Surrogate-model predictions for known or invented materials (not first-principles results).

Calculations on the Zr2Ni6Si (001) surface (space group C2/m, No. 12) with ML-RPBE yield an E_ads(H) from RPBE of -0.73 eV.

Calculations on the (001) surface of Al4TiO8 (space group C2/m) (from the bulk band edges) with ML-HSE06 yield an ionisation energy of 9.52 eV.

With ML-r²SCAN+rVV10, we obtain for hexagonal MoS2(0001) grown on cubic CdSe(110) (remark: this method failed a lab check) a work of separation of 0.23 J m⁻².

With ML-r²SCAN+rVV10, we obtain for ordered CuAgSn0.75Ge0.25HgS4 (space group P3m1, No. 156) a modulus of rigidity of 19.3 GPa.

With ML-r2SCAN, we obtain for the Ir3Ni/a-HfSiO4 interface (remark: a learned potential made the glass) an unrelaxed W_sep of 0.98 J m⁻².

With ML-r²SCAN with HSE06 band edges, we obtain for ScNi2 on diamond(001) (remark: this method failed a lab check) an E_c − E_F at the interface of 4.03 eV.

Calculations on Sc3Mg2Pt (space group Cmmm, No. 65) with ML-r2SCAN yield an ω_p of 2.87 eV.

With ML-r2SCAN, we obtain for the (001) surface of CdGeP2 (space group I-42d) (from the bulk band edges) an ionisation energy of 5.49 eV.